Formula	Symmetry	System	Functional	Result
BeWSiN4	R-3	-	ML-DFT-r2SCAN	volume 11.9 Å³ per atom
C10Au8CdCl2N2	Pban	-	ML-r²SCAN+rVV10 shifted to the HSE06 gap	Abbe number 9.9
Cs3ScAs2	Ibam	-	ML-r²SCAN + SOC	r2SCAN gap with the coupling 1.02 eV
Ni6Au7Cd16	Fm-3m	-	ML-DFT-r2SCAN	states at Fermi level with spin-orbit coupling 0.378 per eV per atom
In2OF7	Cm	-	ML-r²SCAN+U+rVV10 shifted to the HSE06 gap	onset of direct absorption at 1 per μm 3.36 eV
CaYCuSbO6	Pc	-	ML-DFT-r2SCAN	mean sound speed 3.78 km/s
P63/mmc GaS(0001) on F-43m GaAs(110)	-	-	ML-r²SCAN+rVV10 with HSE06 band edges	conduction offset (film less substrate) 0.04 eV
AlInFePtW2	P1	T = 300 K	ML-DFT-r2SCAN	median speed (heat carriers) 2.34 km/s